Q: What does ML-r2SCAN give for the (100) facet of Pd₃WIr₂ [No. 65]?
A: The WF is 4.94 eV.